Estimates, from a fitted model

# ML-estimated lattice constant a [Å]; ML-estimated atomic volume [Å^3]
MnSiSTe2 [R-3] is 6.7 25.6
Bi4Fe3ErO12 [R32] is 7.1 13.32
CrMo2 [Fd-3m] is 4.50 14.48
Cu2ZrMg [Fm-3m] is 6.4 16.12
GaPdY [P-62m] is 7.0 19.49
Li3CS2 [P42/mnm] is 6.4 16.23
Y0.62Yb0.38PO4 [I41/amd] is 7.2 11.98
Nd0.06La0.94AlGe [I41md] is 4.38 23.3